These calculated values have been blurred a little, so none is exact

compound  symmetry  system  theory  remark  result
ZrSiO4  I41/amd  -1 state of interstitial Sb atoms, zircon-type  approximate r2SCAN  -  migration barrier (along [0 0 1]) 0.05 eV
rhombohedral YOF  -  +2 state of the interstitial S atom  approximate HSE06  In r2SCAN a form with the displaced host atom further from the guest, or the host further rearranged, lies up to 0.6 eV below the lowest compact form; In r2SCAN the search met a form with two or more host atoms on other elements' sites, 2.3 eV under the path's top  rate-limiting migration barrier (within the (0 0 1) plane) 1.34 eV
monoclinic ZrO2  -  F-on-O substitution as a nearest neighbour of La at a site normally held by Zr  approximate HSE06  the host may rearrange around F_O–La_Zr(+2)  thermodynamic charge transition level (+2/+1) from the valence band 0.18 eV
crystalline InGaZnO4, with Ga and Zn ordered in rows  -  Hf replacing an In atom paired with W substituting for In  approximate HSE06  -  binding energy (positive if they attract) (Hf_In(+1) + W_In(+1) → Hf_In–W_In(+2)) -0.24 eV
wurtzite AlN  -  single Ge atom replacing Al immediately neighbouring the Ge_Al substitutional defect  approximate HSE06  -  binding energy (Fermi level at mid-gap) -0.32 eV
hafnon, HfSiO4  -  lanthanum in place of one hafnium atom paired with nitrogen substituting for oxygen  approximate HSE06  -  ε(0/-1) referenced to the valence band edge 1.5 eV
BN  -  Br on interstitial sites carrying total charge -1, zinc-blende  approximate r2SCAN  -  activation energy for migration (in all three dimensions) 4.42 eV
diamond cubic Si  Fd-3m  Mn atom at an interstitial site beside Au in place of one Si atom  approximate HSE06  -  energy gain upon Au_Si(-1) + Mn_i(0) → Au_Si–Mn_i(-1) 1.44 eV
beta-Ga2O3  -  Zn_Ga-Li_i pair  approximate HSE06  -  binding energy (positive if they attract) (Zn_Ga(+1) + Li_i(+1) → Zn_Ga–Li_i(+2)) 0.15 eV
wurtzite ZnO  P63mc  Li_Zn-Li_Zn complex  approximate HSE06  a level of Li_Zn(0) may be missing; Li_Zn probably holds its hole too weakly here  binding energy (positive if they attract) (Fermi level at the valence band's top) 0.49 eV
cubic CdTe  -  nearest-neighbor pair of a V_Cd vacancy and substitutional fluorine on the tellurium sublattice  approximate HSE06  -  binding energy (positive if they attract) (between neutral defects) 1.62 eV
m-HfO2  -  substitutional calcium on the hafnium sublattice paired with tantalum at a hafnium site  approximate HSE06  the host may rearrange around Ca_Hf(0)  binding energy (positive if they attract) (between neutral defects) 2.96 eV
wurtzite GaN  -  substitutional In on the Ga site as a nearest neighbour of a single Si atom replacing Ga  approximate HSE06  -  binding energy (positive if they attract) (In_Ga(0) + Si_Ga(+1) → In_Ga–Si_Ga(+1)) 0.29 eV
cubic Y2O3  Ia-3  Ca on the Y site  approximate HSE06  -  0/-1 thermodynamic level (from VBM) 0.82 eV
cubic BAs  -  As vacancy  approximate HSE06  v_As(0) can rearrange into a lower defect; v_As(-1) can rearrange into a lower defect  0/-1 level below the conduction band minimum 0.7 eV
tetragonal rutile SnO2  -  aluminum at a tin site  approximate HSE06  -  +1/0 charge-state transition energy above the VBM -0.04 eV
zinc-blende InP  -  H at an interstitial site in the first coordination shell of one Zn atom in place of a host In atom  approximate HSE06  -  binding energy with the Fermi level at the valence band's top 0.83 eV
Si2N2O  -  Mg interstitial in the +2 charge state, orthorhombic  approximate r2SCAN  -  long-range migration barrier (along [0 0 1]) 0.41 eV
TiO2  -  W_i with charge +4, anatase  approximate HSE06  -  diffusion barrier (in all three dimensions) 2.08 eV
A-La2O3  -  complex of Sr at a La site and Sr substituting for La  approximate HSE06  the host may rearrange around Sr_La–Sr_La(0)  association energy for Sr_La(0) + Sr_La(0) → Sr_La–Sr_La(0) 0.88 eV
alpha-quartz SiO2  P3221  N on O's site next to interstitial Cu  approximate HSE06  -  binding energy of the neutral pair 4.82 eV
zinc-blende AlAs  -  nearest-neighbour configuration of Be occupying one Al site and an empty Al lattice site  approximate HSE06  Be_Al–v_Al can rearrange into a lower defect; v_Al can rearrange into a lower defect  binding energy (positive if they attract) (Be_Al(-1) + v_Al(-1) → Be_Al–v_Al(-2)) 0.06 eV
In0.5Ga0.5As, with In and Ga in alternate (001) planes (the real alloy is mostly random)  -  +1 state of the interstitial H atom  approximate HSE06  -  long-range migration barrier (along [0 1 0]) 0.39 eV
4H-SiC  P63mc  Al_Si substitutional defect next to Be at a site normally held by Si  approximate HSE06  Al_Si–Be_Si(+1) may not be converged; at or just beyond a band edge in HSE06  ε(+1/0) referenced to the valence band edge 0.1 eV
zinc-blende ZnS  -  Ga on interstitial sites with charge +3  approximate HSE06  -  migration enthalpy (in all three dimensions) 1.5 eV
α-Al2O3  -  F_O-Ge_Al pair  approximate HSE06  some electrons of F_O–Ge_Al(-4) may be the host's own; some electrons of Ge_Al(-3) may be the host's own  association energy for F_O(-1) + Ge_Al(-3) → F_O–Ge_Al(-4) 2.4 eV
bulk 2H-MoS2  -  Se_S-Ti_Mo pair  approximate HSE06  -  binding energy (Fermi level at the valence band's top) -0.05 eV
bixbyite Sc2O3  -  Si on Sc's site next to a vacancy of O  approximate HSE06  -  binding energy with the Fermi level at the conduction band's bottom 2.19 eV
β-Si3N4  -  C_Si substitutional defect directly beside B at a site normally held by Si  approximate HSE06  -  CBM-referenced depth of ε(+1/0) 4.89 eV
tungstenite (WS2)  P63/mmc  O_S-Re_W complex  approximate HSE06  the donor level of Re_W is probably too deep  fixed-charge binding energy for O_S(0) + Re_W(+1) → O_S–Re_W(+1) 0.38 eV
litharge-type SnO  -  substitutional F on the O sublattice beside a F atom occupying an O site  approximate HSE06  -  binding energy (positive if they attract) (F_O(+1) + F_O(+1) → F_O–F_O(+2)) -0.28 eV
ZnTe  F-43m  Hf migration by the interstitial mechanism, zinc-blende, charge +2  approximate r2SCAN  -  migration energy (in all three dimensions) 1.07 eV